- Li9Pr3Sb4P2 (#187): ML-r2SCAN meta-GGA average sound velocity 3.15 km s⁻¹
- YCaAuIn (#36): ML-r2SCAN meta-GGA ε″ (interband, 1.5 eV) 18.6
- ScCuOS (#129): ML-HSE06 hybrid DFT electronic part of the polarisability (αel) 8.4 Å³ per formula unit
- ordered LaAs0.75P0.25 (#65): ML-r2SCAN+rVV10 luminous transmittance of a 10 nm thick film 46.5 %
- V3Os3Pt2 (#71): ML-r2SCAN meta-GGA resistivity–mean free path product along the best axis 7.7 ×10⁻¹⁶ Ω m²
- YNb3Cu15B2C19 (#12): ML-r2SCAN meta-GGA Re εr at 633 nm wavelength 3.6
- CoNPt (Fm-3m): ML-r2SCAN meta-GGA saturation magnetic polarisation Js 0.007 T
- Pd7InSn2 (#139): ML-r2SCAN meta-GGA solar absorptance of an opaque sample 33.9 %